Surrogate-model predictions

Task: estimate the ML-predicted HSE06 result for Be on W's site next to Sn on W's site in 2H-WSe2 [P63/mmc].
Answer: Eb for neutral defects (positive = bound) 0.63 eV

Q: What does ML-HSE06 give for Ag on Hf's site next to interstitial vanadium (V, which isn't a vacancy) in monoclinic HfO2 [P21/c]?
A: The Eb for (Ag(Hf)–vanadiumᵢ)⁺¹ from Ag(Hf)⁻² + vanadiumᵢ⁺³ (positive = bound) is 2.53 eV.

Task: estimate the surrogate HSE06 result for the (Sb(Zr) + Kᵢ) complex in monoclinic ZrO₂ [P2₁/c].
Answer: Eb for neutral defects (positive = bound) 2.32 eV

Q: What does ML-predicted HSE06 give for the (N(C) + Clᵢ) complex in C [Fd3̄m]?
A: The Eb for (N(C)–Clᵢ)⁰ from N(C)⁰ + Clᵢ⁰ (positive = bound) is 3.5 eV.

Task: estimate the ML-predicted HSE06 result for As on Si's site next to interstitial Na in α-quartz SiO2 [P3221].
Answer: Eb for neutral defects (positive = bound) 4.71 eV

Q: What does surrogate HSE06 give for a vacancy of Si next to interstitial N in diamond cubic Si [Fd-3m]?
A: The Eb for (V(Si)–Nᵢ)⁻¹ from V(Si)⁻¹ + Nᵢ⁰ (positive = bound) is 2.76 eV.

Task: estimate the estimated HSE06 result for the (Na(Ge) + V(O)) complex in rutile GeO₂.
Answer: Eb for (Na(Ge)–V(O))⁺² from Na(Ge)⁰ + V(O)⁺² (positive = bound) 1.57 eV

Task: estimate the ML-estimated HSE06 result for In on Ga's site next to K on Ga's site in wurtzite GaN [P63mc].
Answer: Eb for n-type limit, EF = Ec (positive = bound) -0.06 eV

Q: What does ML-HSE06 give for the (Ag(B) + Mg(B)) complex in c-BN?
A: The Eb for n-type limit, EF = Ec (positive = bound) is -1.25 eV.

Q: What does surrogate HSE06 give for the (F(As) + V(As)) complex in zinc-blende GaAs?
A: The Eb for (F(As)–V(As))⁰ from F(As)⁺¹ + V(As)⁻¹ (positive = bound) is 1.16 eV.

Q: What does ML-predicted HSE06 give for Be on Sc's site next to a vacancy of O in cubic Sc2O3 [Ia-3]?
A: The Eb for (Be(Sc)–V(O))⁺² from Be(Sc)⁰ + V(O)⁺² (positive = bound) is 1.25 eV.

Q: What does ML-HSE06 give for the (V(P) + Cᵢ) complex in zinc-blende InP [F4̄3m]?
A: The Eb for (V(P)–Cᵢ)⁺¹ from V(P)⁺¹ + Cᵢ⁰ (positive = bound) is 1.97 eV.